Estimates for ideal, clean interfaces

[ML-r2SCAN+rVV10] Ce(111) on B-ended YB2(0001) (aluminium diboride structure) (remark: this method has passed no lab check, and failed one on pairs that react): interfacial work of separation = 5.7 J m⁻²
[ML-r2SCAN+rVV10] hexagonal YB₂(101̄1)/cubic NdSb(100) interface: interfacial work of separation = 1.43 J m⁻²
[ML-r2SCAN+rVV10] trigonal PtSe₂(0001)/cubic TmTl(100) interface: interfacial work of separation = 2.59 J m⁻²
[ML-r2SCAN+rVV10] orthorhombic CaTi₂O₄(010)/orthorhombic P(010) interface (remark: this method failed a lab check: work of separation): interfacial work of separation = 0.75 J m⁻²
[ML-r2SCAN+rVV10] orthorhombic PdGe(011)/rhombohedral PdCoO₂(011̄5) interface: interfacial work of separation = 2.48 J m⁻²
[ML-r2SCAN+rVV10] Fm-3m Rh2P(110) on P63mc MoN(10-11): interfacial work of separation = 3 J m⁻²
[ML-r2SCAN+rVV10] cubic FeNi₃(111)/tetragonal CdZnTe₂(100) [zincblende (110)] interface (remark: this method failed a lab check: work of separation): interfacial work of separation = 1.61 J m⁻²
[ML-r2SCAN+rVV10] tetragonal ZrSiS(001)/orthorhombic CaZrO₃(010) interface (remark: this method failed a lab check: work of separation): interfacial work of separation = 0.58 J m⁻²
[ML-r2SCAN+rVV10] tetragonal RuO₂(110)/cubic K₃AuO(110) interface (remark: this method failed a lab check: work of separation): interfacial work of separation = 0.92 J m⁻²
[ML-r2SCAN+rVV10] P-6m2 NbN(10-11) on P63/mmc ScTe(10-10): interfacial work of separation = 1.67 J m⁻²
[ML-r2SCAN+rVV10] cubic Ta(110)/cubic ScS(100) interface: interfacial work of separation = 2.27 J m⁻²
[ML-r2SCAN+rVV10] Pd(111) on B-ended MgB2(10−14) (aluminium diboride structure) (remark: this method has passed no lab check, and failed one on pairs that react): interfacial work of separation = 3.65 J m⁻²